amorphous Ta31Ti29Si28Zr12 oxide by ML-r2SCAN+rVV10 (remark: a learned potential made the glass) => E-modulus 88 GPa
Ag (100) on WS2 (0001) by ML-r2SCAN+rVV10 (remark: this method failed a lab check) => ideal work of separation (W_sep) 0.70 J m-2
Ba2SrTeO6 (#225), (1 1 0) face, from the bulk band edges by ML-r2SCAN => IP 5.69 eV
FeAlO (#107) by ML-r2SCAN => shear modulus 82 GPa
monolayer BiOI on WSi2(110) by ML-r2SCAN+rVV10 with HSE06 band edges (remark: this method failed a lab check) => n-type barrier height -0.58 eV
ML h-BN supported on Bi (01-12) by ML-r2SCAN+rVV10 with HSE06 band edges (remark: this method failed a lab check) => n-type barrier height 2.90 eV
Ag2HgPaSe4 (#31), (1 1 0) face by ML-r2SCAN => E_surf 0.20 J m-2
MgTiO3 (01-12) on top of tetragonal PbTiO3 (100) by ML-r2SCAN+rVV10 with HSE06 band edges => hole barrier from MgTiO3 into PbTiO3 -1.32 eV
a-As72Se28 by an ML model of a learned potential => mass per unit volume 4.42 g cm⁻³
Al (aluminium), phosphorus dissolved at low concentration by ML-r2SCAN => ΔH_sol (elemental solute reference) 0.69 eV
ZrRhIrIn (#119), rhodium–indium anti-site defect pair, charge: 0 by ML-r2SCAN => swap energy ΔE_swap for two nearby atoms 2.11 eV
LaNiCr (I41md) by ML-r2SCAN => bulk resistivity at room temperature 119 uOhm cm